Formula; Space group; Theory; Remark; Highest-frequency Γ mode without LO–TO splitting [cm-1]
Fe4 K2 O7; P-31m, trigonal; ML-r²SCAN+U; without LO-TO splitting; 718
MgV2O4; Fd-3m; ML-PBEsol+U; without LO-TO splitting; 657
Mn2 O6 Ti1; P42/mnm, tetragonal; ML-DFT-r2SCAN; without LO-TO splitting; 803
Cs3CaBr5; Pca21; ML-r²SCAN+rVV10; without LO-TO splitting; 222
Li2In2GeS6; I4/mmm; ML-r²SCAN+rVV10; without LO-TO splitting; 422
In1 O1 Sb1 Sr1; P63mc, hexagonal; ML-DFT-r2SCAN; without LO-TO splitting; 545
La2 O7 Sb1 Tl1; Imma, orthorhombic; ML-DFT-r2SCAN; without LO-TO splitting; 679
Al4 Cd1 S4 Se4 Sr1; Fddd, orthorhombic; ML-r²SCANh; without LO-TO splitting; 501
Ba4Ca3Mg9O16; I4mm; ML-PBEsol+U; without LO-TO splitting; 664
Ba8 Cu3 F24 Pd1; C2, monoclinic; ML-r²SCAN+U+rVV10; without LO-TO splitting; 528
Al3 As5 Mg1 Si1; C2221, orthorhombic; ML-HSEsol; without LO-TO splitting; 425
BaMg2Rh; Pnma; ML-DFT-r2SCAN; without LO-TO splitting; 272
As1 F1 O4 V1; C2/c, monoclinic; ML-r²SCAN+U; without LO-TO splitting; 962
Cu3 Ge4 Ni1 O14 Pd1; P-1, triclinic; ML-DFT-r2SCAN; without LO-TO splitting; 826
Al1 Bi1 O6 Te1; P312, trigonal; ML-DFT-r2SCAN; without LO-TO splitting; 724
ordered Y2Mg0.5Cd0.5Te4; C2/c, monoclinic; ML-r²SCAN+rVV10; without LO-TO splitting; 208